To the reader: each result here is what a machine-learned model estimates the named functional would give, not a calculation or measurement. Some random noise has been added.

For reference, the ML-estimated r2SCAN relaxed film-substrate work of separation for Fe(110) on rock salt-type NaCl(110) with N at 0.17 monolayer coverage trapped beneath the film (remark: not checked against measurements) is 0.5 J/m².
The ML-estimated r2SCAN value of the work of adhesion (energy per area to part the interface into relaxed surfaces, leaving the impurity where the energy is lower) for AgMg(110) bonded to TiSi-ended Ti5Si3(10-11) (Mn5Si3 structure) with an amount of N equivalent to 2/3 ML in between (remark: not checked against measurements) is 1.3 J/m2.
Modelling NiAl(110) on ReB2(11-20) (rhenium diboride structure) with 6.7e14 C atoms per square centimetre where the two meet (remark: this method has passed no lab check, and failed one on pairs that react) with ML-estimated r2SCAN+rVV10, one finds that the relaxed interfacial work of separation is 3.6 J/m2.
The ML-estimated r2SCAN work of separation (relaxed, with the impurity staying on whichever surface gives the lower energy) for corundum-type Ga2O3(11-20) covered first with S at an areal density of 9.1 nm^-2 and then with Rh(001) (remark: not checked against measurements) is about 0.0 J/m².
[ML-estimated r2SCAN+rVV10] The relaxed interfacial work of separation for Os(0001) bonded to HfO2(101) (tetragonal zirconia structure) with 6.7e14 N atoms per square centimetre in between (remark: this method failed a lab check: a work of adhesion's change between two substrates) is 0.8 J/m2.
ML-estimated r2SCAN predicts the interfacial work of separation (both surfaces relaxed, impurity retained by the one that binds it more strongly) for Mo(110)/B-ended TiB2(0001) (aluminium diboride structure) with Ti impurities at 1.1e15 cm⁻² between film and substrate (remark: not checked against measurements) to be 5.0 J/m².
The value we adopt for the ML-estimated r2SCAN+rVV10 relaxed work of separation of Ni(001) on polar orthorhombic hafnia-type ZrO2(100) with 2/3 ML of N between them (remark: this method failed a lab check: a work of adhesion's change between two substrates) is 0.43 J/m2.
The ML-estimated r2SCAN number for the film-substrate work of separation (including relaxation, with the impurity remaining on the surface where it is more stable) of an interface holding F at a coverage of 0.71 ML between Pt3Sn(111) and thortveitite-type Y2Si2O7(110) (remark: not checked against measurements) is 1.3 J/m2.
